Estimated by a model fitted to DFT

Compound; Method; Remark; Work of separation per unit area [J/m²]
AlP(110) (F-43m) with a Cr3C2(100) (Pnma) overlayer; ML-r2SCAN+rVV10; this method failed a lab check: work of separation; 2.7
Na(111) (Im-3m) with a Ba2Nb5O9(001) (P4/mmm) overlayer; ML-r2SCAN+rVV10; -; 1.3
Cu2CdSnTe4(001) (I-42m) with a CdTe(110) (F-43m) overlayer; ML-r2SCAN+rVV10; -; 0.3
Nb5Se4(110) (I4/m) with a Nb4N5(001) (I4/m) overlayer; ML-r2SCAN+rVV10; -; 1.4
NaHF2(01-12) (R-3m) with a PtGe(001) (Pnma) overlayer; ML-r2SCAN+rVV10; this method failed a lab check: work of separation; 0.3
TiB(001) (Pnma) with an AuSn(0001) (P6_3/mmc) overlayer; ML-r2SCAN+rVV10; -; 3.1
Fd-3m LaPt2(111) on R-3m Al4C3(0001); ML-r2SCAN+rVV10; this method failed a lab check: work of separation; 2.1
C(0001) (P6_3/mmc) with an YSi(010) (Cmcm) overlayer; ML-r2SCAN+rVV10; -; 0.9